La4P2Se [R-3m, No. 166]; ML-r2SCAN+rVV10; 700–1350 nm absorption cross section per volume of a sphere in water in the small-particle limit 14.6 μm²/μm³
Co4Zn [Fdd2, No. 43]; ML-DFT-r2SCAN; 700–1350 nm absorption cross section per volume of a sphere in water in the small-particle limit 3.93 μm²/μm³
HfZrGa [Fmmm, No. 69]; ML-DFT-r2SCAN; 700–1350 nm absorption cross section per volume of a sphere in water in the small-particle limit 6.68 μm²/μm³
AgCoMn4S8 [F-43m]; ML-DFT-r2SCAN; 700–1350 nm absorption cross section per volume of a sphere in water in the small-particle limit 9.7 μm²/μm³